A fitted model's guesses for materials that may not exist (not simulated directly)

1. Ta6Sr3Si4O26 in #189, Er substituting for Sr (ErSr), in the growth that favours it most: ML-r2SCAN with HSE06 band edges (remark: further charges may be stable) formation energy with the Fermi level at midgap -0.18 eV
2. TlAlAsP in #216, Ba substituting for Tl (BaTl): ML-r2SCAN+rVV10 with HSE06 band edges (remark: further charges may be stable) E(+1/0) - E_VBM 0.28 eV
3. La-Si-Sc-O-N glass (cation ratio La:Si:Sc = 69:18:13, N/(N+O) = 0.31): ML-r2SCAN (remark: a learned potential made the glass) per-atom formation energy -2.74 eV per atom
4. Zn5Ag2Cu in #71: ML-r2SCAN incompressibility 102 GPa
5. Ir5Zr2Si3(110) in #36: ML-r2SCAN γ_surf 2.18 J m-2
6. Si(100)–SnP3 interface: ML-r2SCAN with HSE06 band edges (remark: this method failed a lab check) n-type Schottky barrier height 0.23 eV
7. ErLaO3 in #62: ML-HSE06 high-frequency dielectric constant 4.02
8. SnPb2Se4 in #135: ML-r2SCAN high-frequency dielectric constant 9.9
9. Pt5MgAs in P4/mmm, (100) surface: ML-r2SCAN work function 4.89 eV
10. Cu8Co7Al7Si2O33 in #14: ML-r2SCAN high-frequency dielectric constant 5.12
11. Bi25BO40 in #195: ML-HSE06 predicted bandgap energy 2.78 eV
12. Nb(110) on ZnAl2O4(001) (spinel structure): ML-r2SCAN+rVV10 with HSE06 band edges n-type Schottky barrier height 1.87 eV